Surrogate-model predictions

Pm-3m Ti3InN(100) on R-3m Pt3Te4(0001) by ML-r2SCAN+rVV10 → work of separation 1.72 J/m^2
tetragonal Ta2Se(001) on a cubic Ir(110) substrate by ML-r2SCAN+rVV10 → work of separation 1.73 J/m^2
CsCl-type TmTl(100) on an orthorhombic SrSn(010) substrate by ML-r2SCAN+rVV10 → work of separation 1.3 J/m^2
A15 Nb3Au(100) on a tetragonal FePt(001) substrate by ML-r2SCAN+rVV10 → work of separation 5.09 J/m^2
Fm-3m Al(100) on I4/mcm KInTe2(110) by ML-r2SCAN+rVV10 (remark: this method failed a lab check: work of separation) → work of separation 0.67 J/m^2
β-Lu2Si2O7(010) on an orthorhombic GdAlO3(001) substrate by ML-r2SCAN+rVV10 → work of separation 1.58 J/m^2
Fm-3m Co2MnGe(100) on Pm-3m Ti3AlC(100) by ML-r2SCAN+rVV10 → work of separation 5.81 J/m^2
trigonal TiSe2(0001) on a tetragonal AgYTe2(100) substrate by ML-r2SCAN+rVV10 (remark: this method failed a lab check: work of separation) → work of separation 0.19 J/m^2
cubic CaO(100) on an orthorhombic SrGd2O4(001) substrate by ML-r2SCAN+rVV10 → work of separation 1.08 J/m^2
B2 VTc(110) on a tetragonal MgH2(110) substrate by ML-r2SCAN+rVV10 (remark: this method failed a lab check: work of separation) → work of separation 2.18 J/m^2
trigonal SrMg2N2(0001) on an orthorhombic LaOS(111) substrate by ML-r2SCAN+rVV10 → work of separation 1.07 J/m^2
η′-Cu6Sn5(001) on a fcc Ag(100) substrate by ML-r2SCAN+rVV10 → work of separation 1.89 J/m^2
tetragonal CuInSe2(101) on a half-Heusler LiAlSi(110) substrate by ML-r2SCAN+rVV10 → work of separation 1.05 J/m^2
monoclinic Cu2GeS3(010) on a monoclinic ScNbO4(110) substrate by ML-r2SCAN+rVV10 → work of separation 0.92 J/m^2
C15 YNi2(110) on a trigonal GeO2(10-11) substrate by ML-r2SCAN+rVV10 (remark: this method failed a lab check: work of separation) → work of separation 3.43 J/m^2
I4/mcm TiSb2(112) on Pm-3m HoTl(111) by ML-r2SCAN+rVV10 → work of separation 2.31 J/m^2
orthorhombic antiperovskite Sr3SiO(010) on a rock-salt KI(100) substrate by ML-r2SCAN+rVV10 → work of separation 0.45 J/m^2
tetragonal Hf2Si(101) on a rhombohedral AgScO2(01-12) substrate by ML-r2SCAN+rVV10 (remark: this method failed a lab check: work of separation) → work of separation 2.31 J/m^2
cubic CoSi(100) on a hcp Lu(0001) substrate by ML-r2SCAN+rVV10 → work of separation 3.95 J/m^2
Pm-3m SrHg(100) on P63/mmc WS2(0001) by ML-r2SCAN+rVV10 (remark: this method failed a lab check: work of separation) → work of separation 1.26 J/m^2
cubic Li3Sb(100) on a rhombohedral AlF3(10-11) substrate by ML-r2SCAN+rVV10 → work of separation 1.01 J/m^2
fcc Au(100) on an orthorhombic BaI2(101) substrate by ML-r2SCAN+rVV10 (remark: this method failed a lab check: work of separation) → work of separation 0.67 J/m^2
tetragonal CoGa3(100) on a cubic Si(100) substrate by ML-r2SCAN+rVV10 (remark: this method failed a lab check: work of separation) → work of separation 2.36 J/m^2
hexagonal Ru(10-11) on a trigonal CaCd2P2(0001) substrate by ML-r2SCAN+rVV10 (remark: this method failed a lab check: work of separation) → work of separation 2.58 J/m^2
I4/mmm TiGa3(001) on Pca21 CoAsS(010) by ML-r2SCAN+rVV10 (remark: this method failed a lab check: work of separation) → work of separation 2.44 J/m^2
P6322 Ni3N(0001) on Fm-3m Mg2Sn(111) by ML-r2SCAN+rVV10 (remark: this method failed a lab check: work of separation) → work of separation 2.72 J/m^2
monoclinic CaTiSiO5(100) on a hexagonal CaAgP(10-10) substrate by ML-r2SCAN+rVV10 → work of separation 1.06 J/m^2
tetragonal W2B(101) on a cubic K2Pt(110) substrate by ML-r2SCAN+rVV10 (remark: this method failed a lab check: work of separation) → work of separation 1.91 J/m^2
Cd(0001) on MgAl2O4(001) (spinel structure) by ML-r2SCAN+rVV10 (remark: this method failed a lab check: a work of adhesion's change between two substrates) → work of separation 0.44 J/m^2
Fd-3m YIr2(100) on P63mc GaN(11-20) by ML-r2SCAN+rVV10 (remark: this method failed a lab check: work of separation) → work of separation 2.58 J/m^2
cubic ZrRh3(110) on a cubic AlP(110) substrate by ML-r2SCAN+rVV10 (remark: this method failed a lab check: work of separation) → work of separation 3.54 J/m^2
antifluorite Na2O(111) on a hexagonal BN(0001) substrate by ML-r2SCAN+rVV10 → work of separation 0.27 J/m^2